{"formula": "β-(AlxGa1−x)2O3 (x = 0.125)/β-Al0.75In0.5Ga0.75O3 interface, strained to β-Al0.25In0.5Ga1.25O3 (010)", "xc": "an ML model of a dielectric-dependent hybrid with spin–orbit coupling", "remark": "this method failed a lab check", "valence-band edge of the first layer above that of the second layer [eV]": 0.06}
{"formula": "SrHfO3/KTaO3 interface, strained to SrTiO3 (001)", "xc": "an ML model of a dielectric-dependent hybrid with spin–orbit coupling", "remark": "this method failed a lab check", "valence-band edge of the first layer above that of the second layer [eV]": -0.05}
{"formula": "KNbxSb1−xO3 (x = 0.5)/SrxPb1−xHfO3 (x = 0.5) interface, strained to LaInO3 (001)", "xc": "an ML model of a dielectric-dependent hybrid with spin–orbit coupling", "remark": "this method failed a lab check", "valence-band edge of the first layer above that of the second layer [eV]": -0.94}
{"formula": "PbSnO3/SrxPb1−xSnO3 (x = 0.5) interface, strained to BaTiO3 (001)", "xc": "an ML model of a dielectric-dependent hybrid with spin–orbit coupling", "remark": "this method failed a lab check", "valence-band edge of the first layer above that of the second layer [eV]": 0.04}
{"formula": "β-Al1.25Ga0.75O3/β-Al1.5Ga0.5O3 on β-Ga2O3(010)", "xc": "an ML model of a dielectric-dependent hybrid with spin–orbit coupling", "remark": "this method failed a lab check", "valence-band edge of the first layer above that of the second layer [eV]": 0.07}
{"formula": "KNbO3/PbHfxTi1−xO3 (x = 0.75) interface, strained to BaZrO3 (001)", "xc": "an ML model of a dielectric-dependent hybrid with spin–orbit coupling", "remark": "this method failed a lab check", "valence-band edge of the first layer above that of the second layer [eV]": -0.32}
{"formula": "PbTiO3/BiScO3 interface, strained to SrHf0.5Ti0.5O3 (001)", "xc": "an ML model of a dielectric-dependent hybrid with spin–orbit coupling", "remark": "this method failed a lab check", "valence-band edge of the first layer above that of the second layer [eV]": 0.26}
{"formula": "SrxPb1−xSnO3 (x = 0.5)/BaxCa1−xHfO3 (x = 0.5) interface, strained to LaScO3 (001)", "xc": "an ML model of a dielectric-dependent hybrid with spin–orbit coupling", "remark": "this method failed a lab check", "valence-band edge of the first layer above that of the second layer [eV]": 0.94}
{"formula": "YxBi1−xScO3 (x = 0.5)/BiGaxSc1−xO3 (x = 0.25) interface, strained to PrScO3 (001)", "xc": "an ML model of a dielectric-dependent hybrid with spin–orbit coupling", "remark": "this method failed a lab check", "valence-band edge of the first layer above that of the second layer [eV]": 0.00}
{"formula": "BiYO3/SrxPb1−xZrO3 (x = 0.5) interface, strained to LaScO3 (001)", "xc": "an ML model of a dielectric-dependent hybrid with spin–orbit coupling", "remark": "this method failed a lab check", "valence-band edge of the first layer above that of the second layer [eV]": 0.15}
{"formula": "SrSnO3/LaScO3 interface, strained to BaSnO3 (001)", "xc": "an ML model of a dielectric-dependent hybrid with spin–orbit coupling", "remark": "this method failed a lab check", "valence-band edge of the first layer above that of the second layer [eV]": -0.56}
{"formula": "LaAlxLu1−xO3 (x = 0.5)/PbHfxTi1−xO3 (x = 0.75) interface, strained to Ba0.5Sr0.5Zr0.75Sn0.25O3 (001)", "xc": "an ML model of a dielectric-dependent hybrid with spin–orbit coupling", "remark": "this method failed a lab check", "valence-band edge of the first layer above that of the second layer [eV]": -0.55}
{"formula": "NaSbO3/NaxAg1−xNbO3 (x = 0.5) interface, strained to SrTiO3 (001)", "xc": "an ML model of a dielectric-dependent hybrid with spin–orbit coupling", "remark": "this method failed a lab check", "valence-band edge of the first layer above that of the second layer [eV]": -1.53}
{"formula": "SrxPb1−xTiO3 (x = 0.5)/Ca0.5Pb0.5Sn0.5Ti0.5O3 interface, strained to LSAT (001)", "xc": "an ML model of a dielectric-dependent hybrid with spin–orbit coupling", "remark": "this method failed a lab check", "valence-band edge of the first layer above that of the second layer [eV]": 0.10}
{"formula": "KTaO3/SrHfO3 interface, strained to GdScO3 (001)", "xc": "an ML model of a dielectric-dependent hybrid with spin–orbit coupling", "remark": "this method failed a lab check", "valence-band edge of the first layer above that of the second layer [eV]": 0.19}
{"formula": "β-AlInxGa1−xO3 (x = 0.5)/β-(InxGa1−x)2O3 (x = 0.125) interface, strained to β-Ga2O3 (−201)", "xc": "an ML model of a dielectric-dependent hybrid with spin–orbit coupling", "remark": "this method failed a lab check", "valence-band edge of the first layer above that of the second layer [eV]": 0.08}